Estimated by a model fitted to DFT

| Formula | Symmetry | System | Functional | Result |
|---|---|---|---|---|
| LiTaO3 | R3c | Zr migration by the interstitial mechanism, rhombohedral, charge +4 | ML-r2SCAN | kinetic barrier to long-range diffusion 3.5 eV |
| SiC | F-43m | migration of interstitial Co, 3C, charge +2 | ML-HSE06 | activation energy for migration 2.49 eV |
| Al2O3 | C2/m | Te_O bound to a nearest-neighbour O vacancy, q = +2, θ-phase | estimated r2SCAN | hopping barrier for long-range diffusion 2.94 eV |
| MgO | - | -2 state of the S interstitial, rock-salt | ML-r2SCAN | rate-limiting migration barrier 1.7 eV |